# Surrogate-model predictions for materials that may not exist (not simulated directly)

Ca2YP2 in Immm
functional: ML-r²SCAN
plasma frequency: 2.4 eV

Ti₃NbZn₂Co₆Sb₄ in #65
functional: ML-r²SCAN
plasma frequency: 1.9 eV

Zr₄Co₃Ga₁₆ in #123
functional: ML-r²SCAN
plasma frequency: 3.1 eV

Ba2PtAs3 in Fmmm
functional: ML-r²SCAN
plasma energy in r2SCAN: 2.6 eV

Ni₂Pd₃In in #191
functional: ML-r²SCAN
plasma frequency: 4.4 eV

Sr₂NiGa₅Si in #51
functional: ML-r²SCAN
plasma frequency: 3.6 eV

Hf3Pd2In3 in P-62m
functional: ML-r²SCAN
plasma frequency: 3.3 eV

Y₃Hf₂Sb₃ in #193
functional: ML-r²SCAN+rVV10
plasma frequency: 2.7 eV

ScTi₂AlN in #63
functional: ML-r²SCAN
plasma frequency: 3.2 eV

La2Cu2AsO2V in P4/nmm
functional: ML-r²SCAN
plasma frequency: 1.9 eV

Sr4Mg15Zr5Cu2Au6 in Immm
functional: ML-r²SCAN
plasma frequency: 2.4 eV

Nb2Cr3Si in P63/mmc
functional: ML-r²SCAN
plasma frequency: 2.9 eV

La3Co4Zn2 in C2/m
functional: ML-r²SCAN
plasma frequency: 2.2 eV

Ta₂BTi in #194
functional: ML-r²SCAN
plasma frequency: 4.1 eV

Ba₂Ir₃PtSn₄ in #115
functional: ML-r²SCAN
plasma frequency: 3.6 eV

Mn₄Ga₃Fe₁₂Hg in #221
functional: ML-r²SCAN
plasma frequency: 3.9 eV

La5Y5P6 in P-6m2
functional: ML-r²SCAN
plasma frequency: 2.0 eV

LaTiNi₂P₂ in #164
functional: ML-r²SCAN
plasma frequency: 2.8 eV

ScTi₇Sb₁₆Rh₂₄ in #194
functional: ML-r²SCAN
plasma frequency: 1.9 eV

La₂SrCa₉ in #166
functional: ML-r²SCAN
plasma frequency: 1.7 eV

Ti₃TaSn₂ in #164
functional: ML-r²SCAN
plasma frequency: 2.4 eV

Mo₃Al in #223
functional: ML-r²SCAN
plasma frequency: 4.2 eV

Ti₃CoZn in #11
functional: ML-r²SCAN
plasma frequency: 1.9 eV

Sr₂Ca₄Ga₃N₄ in #123
functional: ML-r²SCAN
plasma frequency: 2.5 eV

CaLaAs₂ in #123
functional: ML-r²SCAN+rVV10
plasma frequency: 4.3 eV

Gd₂P in #194
functional: ML-r²SCAN
plasma frequency: 2.3 eV

Mg3Ag2Ga9 in Immm
functional: ML-r²SCAN
plasma frequency: 5.6 eV

Zr₅Ge₃C in #193
functional: ML-r²SCAN, from the Fermi surface
mean plasma frequency: 2.8 eV

Nd₂RhGe₃ in #25
functional: ML-r²SCAN+rVV10
plasma frequency: 3.1 eV

MnCrC in P21/c
functional: ML-r²SCAN
plasma frequency: 1.6 eV

Ni₂PtSi₃ in #11
functional: ML-r²SCAN
plasma frequency: 4.5 eV

BaZn₅Co₃SnAu₁₀ in #12
functional: ML-r²SCAN
plasma frequency: 3.6 eV